# Output of a DFT surrogate for possibly hypothetical materials

We ran ML-HSE06 hybrid DFT on Rb3Cr7O12 (C2/m) and found that its electronic contribution to the dielectric constant is 4.09. We ran ML-r2SCAN meta-GGA on Cd8SnGe3S16 (Cmcm) and found that its electronic contribution to the dielectric constant is 6.19. When GaAl2P3 (Cmc21) is calculated with ML-r2SCAN meta-GGA, the high-frequency dielectric constant ε∞ (r2SCAN) is 8.01. We ran ML-r2SCAN meta-GGA on Sr2Ni2MgO2Se2 (P-1) and found that its electronic contribution to the dielectric constant is 7.40. When RbCu2AuS2 (C2/m) is calculated with ML-r2SCAN and r2SCAN+rVV10, the electronic contribution to the dielectric constant is 5.27. When Cr2V3O8 (R-3m) is calculated with ML-HSE06, on the structure from r2SCAN+U, the electronic contribution to the dielectric constant is 5.65. When Na2SiO3 (Cmc21) is calculated with ML-r2SCAN meta-GGA, the electronic contribution to the dielectric constant is 2.36. When Sn2O4Se (P21) is calculated with ML-r2SCAN meta-GGA, the high-frequency dielectric constant ε∞ (r2SCAN) is 5.25. When Sr3Al2O3(FeO3)2 (P-3m1) is calculated with ML-r2SCAN meta-GGA, the high-frequency dielectric constant ε∞ (r2SCAN) is 3.98. When K3LuF6 (C2/m) is calculated with ML-HSE06 hybrid DFT, the electronic contribution to the dielectric constant is 1.86. We ran ML-r2SCAN meta-GGA on BaBiO3 (P21/c) and found that its electronic contribution to the dielectric constant is 8.5. When Na2As2B2TeO10 (P21/c) is calculated with ML-r2SCAN meta-GGA, the electronic contribution to the dielectric constant is 3.04.